Estimates for ideal, clean interfaces

At the surrogate r²SCAN+rVV10 level, a γ-Sr2GeSe4(100)/chalcopyrite AgGaTe2(110) stack shows a work of separation of 0.4 J/m².

At the surrogate r²SCAN+rVV10 level, F-43m BAs(110) on Fd-3m ZnGa2O4(110) shows a work of separation of 2 J/m².

At the surrogate r²SCAN+rVV10 level, an orthorhombic AlInN2(010) [wurtzite (10-10)]/triclinic HfZrO4(101) [baddeleyite (-101)] stack shows a work of separation of 2.3 J/m².

At the surrogate r²SCAN+rVV10 level, a hexagonal K3As(0001)/cubic GaN(111)A stack shows a work of separation of 0.9 J/m².

At the surrogate r²SCAN+rVV10 level, a tetragonal Mo2B(101)/cubic CaTe(100) stack (remark: this method failed a lab check: work of separation) shows a work of separation of 1.4 J/m².

At the surrogate r²SCAN+rVV10 level, a cubic YZn(100)/orthorhombic CaNb2O4(010) stack (remark: this method failed a lab check: work of separation) shows a work of separation of 1.2 J/m².

According to surrogate r²SCAN+rVV10, Pm-3m ScPt(110) on R32 Ni3S2(01-12) has a work of separation of 2.7 J/m².

At the surrogate r²SCAN+rVV10 level, a kagome CoSn(0001)/hexagonal AlN(0001)A stack (remark: this method failed a lab check: work of separation) shows a work of separation of 2.8 J/m².